Estimated by a model fitted to DFT

TaN(10$\bar{1}$0) [P$\bar{6}$m2] on rhombohedral Sr$_{2}$NI(10$\bar{1}$4) was studied in ML-r2SCAN+rVV10 (remark: this method failed a lab check: work of separation), where its work of separation W$_{sep}$ equals 0.7 J m-2. Within ML-r2SCAN+rVV10, orthorhombic AgCu$_{2}$PS$_{4}$(010) on orthorhombic SrV$_{2}$O$_{6}$(100) is found to have a work of separation W$_{sep}$ of 0.3 J m-2. monoclinic Zn$_{2}$V$_{2}$O$_{7}$(021) on cubic Mg$_{2}$Si(110) was studied in ML-r2SCAN+rVV10, where its work of separation W$_{sep}$ equals 1.6 J m-2. Within ML-r2SCAN+rVV10, the N-terminated Ta$_{2}$N(0001)/Nb(110) interface (remark: this method has passed no lab check, and failed one on pairs that react) is found to have a work of separation W$_{sep}$ of 4.8 J m-2. cubic TiIr$_{3}$(100) on monoclinic La$_{2}$Si$_{2}$O$_{7}$(011) was studied in ML-r2SCAN+rVV10 (remark: this method failed a lab check: work of separation), where its work of separation W$_{sep}$ equals 1.4 J m-2. B2 YbIn(110) on t-ZrO$_{2}$(001) was studied in ML-r2SCAN+rVV10 (remark: this method failed a lab check: work of separation), where its work of separation W$_{sep}$ equals 1.4 J m-2. Within ML-r2SCAN+rVV10, cubic KCl(100) on cubic GaP(100) is found to have a work of separation W$_{sep}$ of 0.3 J m-2. Within ML-r2SCAN+rVV10, P6/mmm TaB2(10-11) on I-42d AgInS2(101) (remark: this method failed a lab check: work of separation) is found to have a work of separation W$_{sep}$ of 1.1 J m-2. the ZnAl$_{2}$O$_{4}$(001)/Mg(0001) interface was studied in ML-r2SCAN+rVV10 (remark: this method failed a lab check: a work of adhesion's change between two substrates), where its work of separation W$_{sep}$ equals 1 J m-2. cubic ZnS(110) on cubic TbNiSb(100) was studied in ML-r2SCAN+rVV10, where its work of separation W$_{sep}$ equals 1 J m-2. Within ML-r2SCAN+rVV10, cubic LaRu$_{2}$(100) on orthorhombic TiSi(001) is found to have a work of separation W$_{sep}$ of 3.7 J m-2. Ta(110) on Mo2N(001) (anti-anatase structure) was studied in ML-r2SCAN+rVV10 (remark: this method has passed no lab check, and failed one on pairs that react), where its work of separation W$_{sep}$ equals 4.5 J m-2. Within ML-r2SCAN+rVV10, Pnma CaSnO3(001) on Fm-3m PbTe(110) is found to have a work of separation W$_{sep}$ of 0.6 J m-2. Within ML-r2SCAN+rVV10, Fm-3m Ag(110) on P21/m ZrSe3(001) (remark: this method failed a lab check: work of separation) is found to have a work of separation W$_{sep}$ of 1 J m-2. Within ML-r2SCAN+rVV10, Fd-3m YNi2(110) on P6/mmm TiB2(10-11) is found to have a work of separation W$_{sep}$ of 3.8 J m-2. Within ML-r2SCAN+rVV10, the Al-terminated LiAlO$_{2}$(101)/Li(110) interface (remark: this method failed a lab check: a work of adhesion's change between two substrates) is found to have a work of separation W$_{sep}$ of 2 J m-2.